# Output of a DFT surrogate for real and hypothetical materials

Compound; Space group; Theory; Imaginary part of the interband dielectric function at 3 eV
Y3Ni2P4; C2/m; ML-r2SCAN meta-GGA; 10.7
monoclinic Ba8AgAu2P; P2/m, monoclinic; ML-r2SCAN meta-GGA; 3.71
tetragonal TaPt4Rh5; P4/mmm, tetragonal; ML-r2SCAN meta-GGA; 17.6
orthorhombic SrY2Al6CoPd3; Amm2, orthorhombic; ML-r2SCAN meta-GGA; 11.5
ZrTaGa6Co3B; Cm; ML-r2SCAN meta-GGA; 17.4
NaNb9Ni3IrS23; R-3m; ML-r2SCAN+rVV10; 7.42
tetragonal Ti2SiPdCu2Al2; P-4m2, tetragonal; ML-r2SCAN meta-GGA; 12.2
Sc3Ni12Sn; P4/mmm; ML-r2SCAN meta-GGA; 14.3
tetragonal ScMg2In; P4/mmm, tetragonal; ML-r2SCAN meta-GGA; 11.4
Cu2Rh3; Immm; ML-r2SCAN meta-GGA; 14.0
orthorhombic ZrCr2Ge6; C222, orthorhombic; ML-r2SCAN meta-GGA; 23.6
tetragonal Ba3Sr6Co10Pt14; P-4m2, tetragonal; ML-r2SCAN meta-GGA; 11.7
orthorhombic La2SrPd2; Immm, orthorhombic; ML-r2SCAN meta-GGA; 8.7
Al3VCu2Pd3; Pnma; ML-r2SCAN meta-GGA; 12.3
monoclinic ScTiV2C3; Cm, monoclinic; ML-r2SCAN meta-GGA; 12.3
orthorhombic Y2ZnSn; Imm2, orthorhombic; ML-r2SCAN meta-GGA; 11.1
hexagonal Ca7MgZn2Sn; P63mc, hexagonal; ML-r2SCAN meta-GGA; 4.82
YAgPd6O8; Pm-3; ML-r2SCAN meta-GGA; 8.6
rhombohedral Ca2Ba2Se3; R-3m, rhombohedral; ML-r2SCAN meta-GGA; 0.79
tetragonal Y4NiRh; P4/nmm, tetragonal; ML-r2SCAN meta-GGA; 10.7
orthorhombic Al11In3; Immm, orthorhombic; ML-r2SCAN meta-GGA; 7.17
monoclinic Ba2Pt6ZnSb; C2/m, monoclinic; ML-r2SCAN meta-GGA; 12.2
orthorhombic TiPt6Au5; Cmmm, orthorhombic; ML-r2SCAN meta-GGA; 14.7
Ni2Au3Cu3; Immm; ML-r2SCAN meta-GGA; 9.1
orthorhombic ZrBIr; Cmcm, orthorhombic; ML-r2SCAN meta-GGA; 18.9
SrCaAg; Pnma; ML-r2SCAN meta-GGA; 2.29
monoclinic MgCo3P2; C2/m, monoclinic; ML-r2SCAN meta-GGA; 11.2
Na9ZrNp3Ti8S19; R3m; ML-r2SCAN meta-GGA; 3.70
monoclinic Ba2PtGaN; P21/m, monoclinic; ML-r2SCAN+rVV10; 7.9
LaCu6Al8; R-3; ML-r2SCAN meta-GGA; 18.5
Y4SrAg2Zn; R-3m; ML-r2SCAN meta-GGA; 7.38
cubic Ca2PAl7; Fm-3m, cubic; ML-r2SCAN meta-GGA; 18.3